Surrogate-model predictions

| Formula | System | Theory | Result |
|---|---|---|---|
| baddeleyite-type hafnia | Na_Hf-Ba_Hf complex | ML-predicted HSE06 | association energy (Ba_Hf^{0} + Na_Hf^{0} -> (Ba_Hf–Na_Hf)^{0}, energy cost of separating the pair) 1.99 eV |
| c-silicon | Cr_i-As_Si complex | estimated HSE06 | association energy (neutral pair from neutral constituents, energy cost of separating the pair) 0.16 eV |
| alpha-aluminum oxide | Ge_Al-Cl_O complex | ML-HSE06 | association energy (Fermi level at the valence band maximum, energy cost of separating the pair) -0.36 eV |
| 4H-silicon carbide | Sn_C-Ca_C complex | ML-HSE06 | association energy (Ca_C^{-1} + Sn_C^{0} -> (Ca_C–Sn_C)^{-1}, energy cost of separating the pair) 0.74 eV |